Compound; Theory; Remark; Result
amorphous Al52Si29Mg15Ti4 oxide; ML-DFT-HSE06; a learned potential made the glass; predicted gap with tail states 4.76 eV
glassy Ga0.08Al0.06N0.45Te0.04Se0.37; ML-DFT-HSE06; a learned potential made the glass; predicted gap without tail states 2.19 eV